Estimates, from a fitted model

Columns: ML-estimated fundamental gap [electronvolts]; ML-estimated highest optical phonon frequency [cm⁻¹]; ML-estimated enthalpy of formation [eV per atom]; ML-estimated mean atomic volume [Å^3]
Mn0.9Zn0.1SiN2: 3.70 967 -1.0 10.9
MoSr2O5: 3.51 888 -2.8 14.8
CsGa0.15S0.85: 2.95 364 -1.3 37
Cs2MgGe3S8: 3.16 480 -1.0 28
GaNd4SbSe9: 1.54 250 -1.6 26
LuSeO4F: 5.36 990 -2.3 14.5
Cs3Bi1.64Sb0.36Br9: 2.51 201 -1.3 38
Sr4Te2S6B21: 2.36 1163 -0.72 13.5
Hf7Se3S11: 1.73 322 -1.7 23
Sr5Nb3O12F [P63/m]: 5.05 889 -3.3 15.6
Cs2Cr2O7: 2.42 969 -2.0 19.5
InP0.29Sb0.71: 0.28 297 -0.19 31
Sm1.8La0.2O3: 5.00 574 -3.8 15.7
CsYHg0.9Be0.1Se3: 2.46 312 -1.4 30
Cu2O0.8P0.2: 1.94 602 -0.54 12.6
Na5KSe3: 2.23 187 -1.2 27
Mg0.9Ca0.1S: 4.86 344 -1.8 18.3
Pd0.9Pt0.1Se2: 0.55 261 -0.29 21
Cd2Ge3CN2Cl14: 4.69 1044 -0.9 27
Ag3As0.8Sb0.2S3: 2.02 362 -0.17 21
Al2CdHg4Te8: 1.05 322 -0.36 32
BaGeV1.96Ti0.04O8: 2.81 986 -2.5 14.4
VGa2Rb5S8: 1.99 475 -1.3 29
Y4GeS7: 2.39 369 -2.0 22
WIrNa2O6: 0.76 842 -1.8 11.6
Sr2Ga3ErO8: 4.80 789 -2.9 14.6
Mg0.08Ni0.92SiN2: 2.52 990 -0.75 10.0
Ga0.26In0.74As0.84Sb0.16: 0.42 243 -0.27 27
Sr3.2Ba0.8V2Se6S21: 1.60 506 -0.8 25
Rb0.9Cs0.1H: 4.59 588 -0.27 28
Ca3PBr3: 3.17 253 -2.1 29
AlBa2NaS4 [P2_1/m, No. 11]: 3.87 440 -2.0 26